Estimates, from a fitted model

For each compound: ML-estimated band gap energy [electron volts]; ML-estimated formation energy [eV/atom]; ML-estimated volume per atom V₀ [Å³/atom]
Cu1.8Ag0.2ZnSnSe4 1.0 -0.48 23.2
In0.09Ga0.91As 1.3 -0.39 23.1
Ba3Sm2(PS4)4 3.3 -1.4 25.0
Cl6NI3 2.2 -0.05 30.8
SnS0.61Se0.39 1.0 -0.50 25.2
Ba2YGaO5 4.8 -3.1 16.53
Y3AlSe6 2.3 -1.9 25.7
Sr0.99Ca0.01La2Hf3O10 5.3 -3.8 14.03
cubic Co1.1Ga1.62Al0.18Se0.1O4 (space group Fd-3m) 3.3 -2.0 10.43
Mg0.06Hg0.94F 2.5 -1.4 18.16
WS0.44Se1.56 1.8 -0.69 19.75
KGaTe2 1.6 -0.8 32.2
Pb0.93Sr0.07Te 0.41 -0.44 33.5
Mg2SiSe4 3.0 -1.1 23.2
In2Zn3V4O16 2.7 -2.1 12.91
Na2SrGeO4 4.8 -2.4 14.10
Rb4Bi9S17Ag3 1.0 -0.53 26.6
B0.15C0.85 3.0 0.10 6.34
La3NiAlS7 1.9 -1.9 22.4
SrAl4S7 4.1 -1.6 22.2
CsGd0.2Sm0.8ZnS3 3.3 -1.8 27.3
LiCuPO4 3.3 -2.1 10.32
Ni0.5Zn0.5MnFeO4 1.6 -1.8 10.58
Sr2Zn0.9Cu2Ni0.1Se2O2 2.1 -1.6 16.88